Estimated by a model fitted to DFT

| Compound | Method | Remark | Result |
|---|---|---|---|
| orthorhombic InPO4 (011)/orthorhombic MgTi2O5 (110) stack | ML-estimated r2SCAN+rVV10 | - | work of separation per unit area 1.19 J/m^2 |
| hexagonal NiSb (0001)/L21 Co2MnAl (111) stack | ML-estimated r2SCAN+rVV10 | - | work of separation per unit area 4.8 J/m^2 |
| trigonal ZrTe2 (0001)/cubic BaTe (100) stack | ML-estimated r2SCAN+rVV10 | this method failed a lab check: work of separation | work of separation per unit area 0.37 J/m^2 |
| Ag (111) coating on Sn-terminated Zr2SnC (0001) | ML-estimated r2SCAN+rVV10 | this method has passed no lab check, and failed one on pairs that react | interface separation energy 1.97 J/m^2 |
| cubic YPt3 (111)/tetragonal AlInP2 (100) [zincblende (110)] stack | ML-estimated r2SCAN+rVV10 | this method failed a lab check: work of separation | work of separation per unit area 2.21 J/m^2 |
| orthorhombic KO (010)/olivine-type Ca2GeO4 (101) stack | ML-estimated r2SCAN+rVV10 | - | work of separation per unit area 1.04 J/m^2 |
| cubic LaNi2 (100)/cubic YSe (100) stack | ML-estimated r2SCAN+rVV10 | - | work of separation per unit area 1.46 J/m^2 |
| tetragonal Y2BiO2 (101)/hexagonal Hf5Si3 (0001) stack | ML-estimated r2SCAN+rVV10 | - | work of separation per unit area 2.25 J/m^2 |
| hexagonal ZrB2 (0001)/fcc Pd (110) stack | ML-estimated r2SCAN+rVV10 | - | work of separation per unit area 5.44 J/m^2 |
| orthorhombic HfSi2 (010)/orthorhombic V6Si5 (010) stack | ML-estimated r2SCAN+rVV10 | - | work of separation per unit area 3.81 J/m^2 |
| tetragonal La2Pd2O5 (110)/hexagonal BaNiO3 (10-10) stack | ML-estimated r2SCAN+rVV10 | - | work of separation per unit area 1.3 J/m^2 |
| tetragonal CuAu (110)/cubic LuRh2 (111) stack | ML-estimated r2SCAN+rVV10 | - | work of separation per unit area 3.42 J/m^2 |
| P4132 Ta3Al2C(100) on Pm-3n Nb3Ge(100) | ML-estimated r2SCAN+rVV10 | - | work of separation per unit area 4.79 J/m^2 |
| fcc Cu (111)/tetragonal Ni3P (101) stack | ML-estimated r2SCAN+rVV10 | - | work of separation per unit area 3.26 J/m^2 |
| Cu3Au (111) coating on Nb2O5 (100) | ML-estimated r2SCAN+rVV10 | this method failed a lab check: a work of adhesion's change between two substrates | interface separation energy 1.2 J/m^2 |
| tetragonal PbClF (001)/rhombohedral KErTe2 (10-14) stack | ML-estimated r2SCAN+rVV10 | - | work of separation per unit area 0.35 J/m^2 |
| hexagonal Zr (0001)/trigonal HfS2 (0001) stack | ML-estimated r2SCAN+rVV10 | this method failed a lab check: work of separation | work of separation per unit area 2.02 J/m^2 |
| cubic ScPt (110)/rhombohedral TlBiS2 (10-14) stack | ML-estimated r2SCAN+rVV10 | this method failed a lab check: work of separation | work of separation per unit area 1.97 J/m^2 |
| orthorhombic RuB2 (001)/fcc Al (100) stack | ML-estimated r2SCAN+rVV10 | - | work of separation per unit area 3.93 J/m^2 |
| hexagonal ScB2 (11-20)/zircon-type TaBO4 (110) stack | ML-estimated r2SCAN+rVV10 | this method failed a lab check: work of separation | work of separation per unit area 1.95 J/m^2 |
| tetragonal PrOBr (001)/tetragonal CaMoO4 (001) stack | ML-estimated r2SCAN+rVV10 | - | work of separation per unit area 0.31 J/m^2 |
| tetragonal CoSn2 (101)/hexagonal La (0001) stack | ML-estimated r2SCAN+rVV10 | - | work of separation per unit area 2.51 J/m^2 |
| WC-type MoP (10-10)/rhombohedral MgPSe3 (0001) stack | ML-estimated r2SCAN+rVV10 | this method failed a lab check: work of separation | work of separation per unit area 0.35 J/m^2 |
| hexagonal Ti (0001)/orthorhombic MoP2 (021) stack | ML-estimated r2SCAN+rVV10 | - | work of separation per unit area 4.25 J/m^2 |